Rough figures, taken from calculations and perturbed at random

With approximate HSE06, we obtain for the P_Te-V_Te complex in zinc-blende CdTe (remark: the host may rearrange around P_Te–v_Te(-1)) a defect-pair binding energy for P_Te(-1) + v_Te(0) → P_Te–v_Te(-1) of -0.09 eV.
With approximate HSE06, we obtain for a single C atom replacing O and the O vacancy side by side in polar orthorhombic HfO2 a binding energy associated with C_O(-2) + v_O(0) → C_O–v_O(-2) of 0.22 eV.
With approximate HSE06, we obtain for a nearest-neighbor pair of carbon substituting for oxygen and substitutional aluminum on the silicon sublattice in α-quartz SiO2 (space group P3221) (remark: Al_Si–C_O(0) has rearranged away from the named sites) a binding energy for all-neutral constituents of 2.22 eV.
Calculations on one Si atom in place of a host N atom directly beside the O_N substitutional defect in beta-Si3N4 with approximate HSE06 yield a binding energy associated with O_N(+1) + Si_N(-1) → O_N–Si_N(0) of 0.9 eV.
Calculations on a complex of a Si_Ge substitution and a Sn_Ge substitution in germanium with approximate HSE06 yield a binding energy for E_F pinned at the valence band's top of 0.28 eV.
With approximate HSE06, we obtain for a complex of germanium at a gallium site and substitutional manganese on the gallium sublattice in wurtzite GaN a position of the +1/0 level above the VBM of 0.6 eV.
With approximate HSE06, we obtain for B substituting for Si and substitutional B on the Si site on neighbouring sites in orthorhombic Si2N2O (remark: the host may rearrange around B_Si–B_Si(0)) a neutral binding energy of 1.38 eV.
With approximate r2SCAN, we obtain for Ti on the Al site paired with a Al vacancy in the -2 charge state in zinc-blende AlAs an energy barrier for diffusion (excluding formation) (in all three dimensions) of 1.36 eV.
Calculations on a beryllium atom occupying a gallium site paired with silicon at an arsenic site in zinc-blende GaAs with approximate HSE06 yield an association energy for Be_Ga(-1) + Si_As(-1) + 2 h⁺ → Be_Ga–Si_As(0) of 0.29 eV.
With approximate HSE06, we obtain for the interstitial As atom in charge state -1 in BN (space group P63/mmc) (hexagonal) a migration barrier (within the (0 0 1) plane) of 0.34 eV.
With approximate HSE06, we obtain for Al replacing a Zn atom next to a P atom occupying a Te site in zinc-blende ZnTe a binding energy in the neutral charge state of 3.02 eV.
With approximate HSE06, we obtain for the Al monovacancy adjacent to Hf occupying one Al site in α-Al2O3 (space group R-3c) a thermodynamic charge transition level (-2/-3) from the valence band of 7.74 eV.
Calculations on migration of interstitial fluorine in Rh (space group Fm-3m) (fcc) with approximate r2SCAN yield a migration barrier (in all three dimensions) of 0.85 eV.
Calculations on Be occupying one Al site paired with the C-on-N substitution at nearest-neighbour distance in wurtzite AlN with approximate HSE06 (remark: Be_Al–C_N(+6) can rearrange into a lower defect; Be_Al–C_N(+6) may not be converged; Be_Al–C_N(+4) may not be converged) yield a E(+6/+4) − E_VBM of -0.06 eV.
With approximate HSE06, we obtain for N on O's site next to a vacancy of O in rock-salt MgO a +2/+1 level relative to the VBM of 1.88 eV.
Calculations on a nearest-neighbor pair of Mg at a Ga site and Cd replacing a Ga atom in zinc-blende GaP with approximate HSE06 yield a binding energy (positive if they attract) (Cd_Ga(-1) + Mg_Ga(-1) + h⁺ → Cd_Ga–Mg_Ga(-1)) of 0.34 eV.
Calculations on Zr interstitial with charge +2 in Cu2O (cuprite) with approximate r2SCAN (remark: r2SCAN's barrier changed by -0.39 eV from the smaller supercell to the larger, so it may not be converged in the cell's size; In r2SCAN another form that isn't compact lies up to 0.2 eV below the one that the barrier counts from; The lowest form's or the saddle's largest moves, in the smaller cell and then in HSE06, add up to over 0.8 Å, so HSE06's value is less sure; At the highest saddle the closed shell isn't the lowest electronic state) yield a migration barrier (in all three dimensions) of 0.88 eV.
With approximate HSE06, we obtain for the Ga_Hf-H_i complex in Hf0.5Zr0.5O2 in hafnia's polar orthorhombic form, with Hf and Zr in alternate (001) planes a binding energy (attraction positive) for Ga_Hf(-1) + H_i(-1) → Ga_Hf–H_i(-2) of 0 eV.
With approximate r2SCAN, we obtain for interstitially diffusing F in charge state -1 in In2O3 (space group Ia-3) (bixbyite) a migration barrier (in all three dimensions) of 1.38 eV.
With approximate HSE06, we obtain for vacancy-mediated N_Se (V_Se partner), q = +1 in bulk 2H-WSe2 a migration enthalpy (within the (0 0 1) plane) of 3.85 eV.
With approximate HSE06, we obtain for substitutional Cd on the In site with Be at a site normally held by In as its nearest neighbour in zinc-blende InP (remark: the host may rearrange around Be_In–Cd_In(0)) a fixed-charge binding energy for Be_In(-1) + Cd_In(-1) + 2 h⁺ → Be_In–Cd_In(0) of 0.59 eV.
Calculations on interstitial Ta diffusion in WS2 (space group P63/mmc) (bulk 2H, charge 0, unpaired electrons: 5) with approximate r2SCAN (remark: If the spin changes on the way, to 1 unpaired electrons, the barrier in r2SCAN could be as low as 1.19 eV; If the spin changes on the way, to 1 unpaired electrons, the barrier in HSE06 could be as low as 1.63 eV; If the spin changes on the way, to 3 unpaired electrons, the barrier in r2SCAN could be as low as 1.25 eV; If the spin changes on the way, to 3 unpaired electrons, the barrier in HSE06 could be as low as 1.65 eV) yield a migration energy (within the (0 0 1) plane) of 2.31 eV.
Calculations on hafnium on the yttrium site in bixbyite Y2O3 with approximate HSE06 yield a thermodynamic charge transition level (0/-1) from the valence band of 5.78 eV.
Calculations on S in interstitial configuration with charge +2 in BeO (wurtzite) with approximate HSE06 yield a long-range migration barrier (along [1 1 0]) of 0.72 eV.